Estimates, from a fitted model

Columns: ML-estimated band gap [electron-volts]; ML-estimated enthalpy of formation from the elements [eV/atom]; ML-estimated Young's modulus [GPa]; ML-estimated bulk modulus [GPa]; ML-estimated static permittivity
MgZn7CrAgSe10 1.92 -0.80 61 61 9.7
Cs3SbO4 4.16 -1.82 29 28.9 8.2
Cs2TiCuS2.4Se1.6 1.84 -1.28 31 22.3 8.8
Ba(LaSe2)2 2.19 -2.31 70 55 17.9
PbSe0.6S0.4 0.27 -0.50 70 52 213
Si5.75Ge0.25N4O2 4.27 -1.54 180 113 7.8
As0.8Au0.2 0.67 0.01 71 53 20.4
B0.6Ga0.4N 4.99 -0.97 420 252 9.4
RbAuCl4O12 3.14 -0.29 21 15.5 5.2
ScLa3FeS7 1.17 -2.10 76 69 20.7
BaSe0.94S0.06 3.38 -2.33 58 41.7 11.3
Cr2Ba2H2O9 2.52 -2.16 43 42.3 9.2
Ba6B14In4O33 (P-1, no. 2) 3.83 -2.77 90 67 8.9
K2Mg0.3Zn0.7Cr2H4O10 2.57 -1.65 41 28.3 6.6
Gd2Sr9CuAs4O7 1.53 -2.42 100 69 16.7
Pb0.75Sr1.25CoWO6 (Fm-3m, no. 225) 2.20 -2.25 150 130 26.3
Te2Bi1.66SSb0.34 0.26 -0.21 49 40.6 98
Mg0.3Cr2.7O4 3.08 -2.42 220 207 10.6
Cu0.97B0.03TaCl7 2.27 -1.24 18 11.8 5.4
CsLu7S10.56O0.44 2.17 -2.30 78 61 14.0
Li0.68Cu1.32ZnSnS4 1.73 -0.74 68 63 9.7
Fe1.99Ge0.01O3 2.20 -1.71 220 215 22.5
Li2Mg3Se4O12 5.54 -1.84 78 49.7 7.4
PbSb4Te4S3 0.49 -0.23 47 40.2 161
Ag4TiSe4 1.28 -0.47 36 40.4 10.7
BaLuCuTe3 1.33 -1.36 52 39.1 14.8
CsGeS2 3.17 -0.97 22 16.9 8.2
Rb2AgSbTe4 0.71 -0.56 21 16.7 13.9
K0.15Cs2.85As 0.90 -0.48 14 13.6 13.2
Ca1.07Ga1.94O3S 4.19 -2.35 90 78 10.2
Eu2F5 3.65 -4.12 90 76 8.9
Ce0.8La0.2O1.95 3.18 -3.79 210 189 23.3